# Approximate values from a learned model for known or invented materials (not calculations)

According to ML-r2SCAN, NaBa3MoO6 (space group C2/c, no. 15) (remark: without LO-TO splitting) has a highest phonon wavenumber at q = 0 (without LO–TO splitting) of 659 cm⁻¹.

At the ML-r²SCAN+U level, Mg3Ti3MnB2O13 (space group C2/m, no. 12) (remark: without LO-TO splitting) shows a highest phonon wavenumber at q = 0 (without LO–TO splitting) of 1116 cm⁻¹.

According to ML-r2SCAN, K2Y2Mg2BW2N9 (space group C2, no. 5) (remark: without LO-TO splitting) has a highest phonon wavenumber at q = 0 (without LO–TO splitting) of 1139 cm⁻¹.

According to ML-r2SCAN, LaNbO4 (space group P4/ncc, no. 130) (remark: without LO-TO splitting) has a highest phonon wavenumber at q = 0 (without LO–TO splitting) of 849 cm⁻¹.

At the ML-r2SCAN level, Al2V3Fe (space group Imma, no. 74) (remark: without LO-TO splitting) shows a highest phonon wavenumber at q = 0 (without LO–TO splitting) of 362 cm⁻¹.

At the ML-r²SCAN+rVV10 level, K2Zn3SnP4 (space group Cm, no. 8) (remark: without LO-TO splitting) shows a highest phonon wavenumber at q = 0 (without LO–TO splitting) of 354 cm⁻¹.

According to ML-r²SCAN+rVV10, Ag2HgSnSe3S (space group Cm, no. 8) (remark: without LO-TO splitting) has a highest phonon wavenumber at q = 0 (without LO–TO splitting) of 324 cm⁻¹.

At the ML-r2SCAN level, Ca2AgO3 (space group C2/c, no. 15) (remark: without LO-TO splitting) shows a highest phonon wavenumber at q = 0 (without LO–TO splitting) of 537 cm⁻¹.